| Crystal | Symmetry | System | Method | E<sub>vac</sub> − E<sub>VBM</sub> [eV] |
|---|---|---|---|---|
| NaCuTe | #129 | (112) slab | ML-r2SCAN | 3.87 |